Estimated by a model fitted to DFT

a cubic LaCd(110)/rhombohedral SrCN2(01-12) stack was studied in estimated r2SCAN+rVV10 (remark: this method failed a lab check: work of separation), where its W_sep equals 1.18 J/m2.
an orthorhombic Ag3Sn(100)/hexagonal MoC(10-10) stack was studied in estimated r2SCAN+rVV10, where its W_sep equals 2.17 J/m2.
Within estimated r2SCAN+rVV10, Fm-3m Cu(100) on P4/mmm CoPt(101) is found to have a W_sep of 3.46 J/m2.
a cubic TiRu(110)/rutile RuO2(110) stack was studied in estimated r2SCAN+rVV10, where its W_sep equals 4.71 J/m2.
Pd(001)/orthorhombic perovskite-type LaScO3(001) was studied in estimated r2SCAN+rVV10 (remark: this method failed a lab check: a work of adhesion's change between two substrates), where its W_sep equals 1.6 J/m2.
Pbcn Rh2S3(001) on Fm-3m Cs2GeF6(110) was studied in estimated r2SCAN+rVV10, where its W_sep equals 0.4 J/m2.
Within estimated r2SCAN+rVV10, a hexagonal LaCu2(10-11)/cubic SrHg(100) stack is found to have a W_sep of 1.8 J/m2.
a L12 VRh3(111)/rhombohedral Bi2Te3(0001) stack was studied in estimated r2SCAN+rVV10 (remark: this method failed a lab check: work of separation), where its W_sep equals 1.37 J/m2.